Estimated by a model fitted to DFT

crystal & method & remark & work of separation [J/m^2] \\
\hline
Fe(110) on top of cubic CdSe(100) & surrogate r²SCAN+rVV10 & this method failed a lab check: work of separation & 1.9 \\
P63mc CdS(0001)A on I4/mcm TlInSe2(100) & surrogate r²SCAN+rVV10 & - & 0.6 \\
Ir(100) on top of CaCN2(01-12) & surrogate r²SCAN+rVV10 & this method failed a lab check: work of separation & 1.4 \\
P4/mbm Nb3B2(100) on Fm-3m TaC(100) & surrogate r²SCAN+rVV10 & - & 4.1 \\
Xe(100) on top of FeGa3(001) & surrogate r²SCAN+rVV10 & - & 0.2 \\
PtF4(110) on top of Ca2SnO4(010) & surrogate r²SCAN+rVV10 & - & 2.4 \\
Pm-3m Sc3InN(100) on Pm-3m TiRe(110) & surrogate r²SCAN+rVV10 & - & 3.6 \\
I4/mcm Mo5Ge3(101) on Cmc21 Ge2ON2(100) & surrogate r²SCAN+rVV10 & this method failed a lab check: work of separation & 3 \\
ZrTe2(0001) on top of ThRh3(100) & surrogate r²SCAN+rVV10 & - & 2 \\
monoclinic MoO2(10-1) on top of FePd(101) & surrogate r²SCAN+rVV10 & - & 1.7 \\
Cmcm TiSi2(021) on Fm-3m Pb(100) & surrogate r²SCAN+rVV10 & - & 1.3 \\
P213 PtAl(100) on Pm-3m YbPd(110) & surrogate r²SCAN+rVV10 & - & 2.6 \\
P-6m2 InSe(0001) on I-42d CuBS2(110) & surrogate r²SCAN+rVV10 & - & 0.3 \\
BP(110) on top of GaP(110) & surrogate r²SCAN+rVV10 & - & 1.7 \\
Ag(100) on top of CoB(210) & surrogate r²SCAN+rVV10 & - & 2.6 \\
BAs(111)B on top of SiO2(001) (I-42d) & surrogate r²SCAN+rVV10 & - & 1.5 \\
C2/c LuNbO4(110) on Imm2 SrSi6N8(110) & surrogate r²SCAN+rVV10 & - & 3.6 \\
Fe3Al(100) on top of NiAl(110) & surrogate r²SCAN+rVV10 & - & 3.4 \\
Ir(001)/HfN(001) (rock salt structure) interface & surrogate r²SCAN+rVV10 & this method has passed no lab check, and failed one on pairs that react & 4.6 \\
W5Si3(110) on top of TiAl3(101) & surrogate r²SCAN+rVV10 & - & 3.7 \\
SrSn2As2(0001) on top of HgIn(01-12) & surrogate r²SCAN+rVV10 & - & 0.6 \\
TbN(100) on top of AlNbO4(110) & surrogate r²SCAN+rVV10 & - & 1.5 \\
α-W(111) on top of DyH2(111) & surrogate r²SCAN+rVV10 & - & 2.7 \\
TiAl(101)/Li3PO4(110) (lithiophosphate structure) interface & surrogate r²SCAN+rVV10 & this method failed a lab check: a work of adhesion's change between two substrates & 0.7 \\